According to ML-HSE06, a H interstitial in lithium niobium oxide (Li₅NbO₄) (P1̄) (remark: further charges may be stable) has a charge-state transition level (0/+) referenced to the VBM of 1.04 eV.
According to ML-DD-RSH-CAM, F at the S position in bismuth palladium sulfide (Bi₂Pd₃S₆) (P3̄m1) (remark: further charges may be stable) has a charge-state transition level (0/+) referenced to the VBM of 1.06 eV.